{"formula": "cubic Co2MnGe(111)/4H SiC(0001)B interface, fit 3", "xc": "ML-r2SCAN+rVV10 with HSE06 band edges", "remark": "this method failed a lab check", "electron barrier [eV]": 1.32}
{"formula": "cubic RuAl(111)/cubic Na2O(110) interface, fit 4", "xc": "ML-r2SCAN+rVV10 with HSE06 band edges", "remark": "this method failed a lab check", "electron barrier [eV]": 0.55}